Source of all values: a machine-learned model estimating the named method's output, not calculations or measurements. Some random noise has been added.

Note on the H_i defect immediately neighbouring Co occupying one Cu site in cuprite Cu2O: defect binding energy (pair and separate parts all uncharged, positive means bound) with ML-HSE06 is about 1.8 eV.
The ML-HSE06 prediction for the pair binding energy (neutral charge states, negative if unbound) of one Ba atom in place of a host Si atom as a nearest neighbour of P substituting for Si in SiC (P63mc) is 2.55 eV.
The ML-HSE06 value of the complex binding energy (sum of the two neutral formation energies minus that of the neutral pair) for a pair of adjacent defects in orthorhombic Si2N2O comprising the Pd_i defect and one Ca atom in place of a host Si atom is 4.9 eV.
In the case of the Ag-on-Si substitution next to Zn at an interstitial site in 4H-SiC, the pair binding energy (energy of the isolated neutral defects minus that of the neutral pair) from ML-HSE06 is 3.7 eV.
Based on ML-HSE06, the binding energy (cost of moving the two defects far apart, all species neutral) for Te substituting for O and Si substituting for Sc in adjacent positions in the bixbyite Sc2O3 lattice is estimated at 1.26 eV.
Note that the ML-HSE06 pairing energy (isolated neutral defects minus neutral pair, positive if bound) for Br on the O sublattice next to the Pt_i defect in rutile GeO2 is -0.4 eV.
In the case of a defect pair in fluorite CaF2 with the B-on-Ca substitution next to the Bi-on-F substitution, the complex binding energy (sum of the two neutral formation energies minus that of the neutral pair) from ML-HSE06 is 6.90 eV.
What does ML-HSE06 give for the complex binding energy (sum of the two neutral formation energies minus that of the neutral pair) of interstitial Al and an interstitial S atom side by side in Si3N4? 3.9 eV.
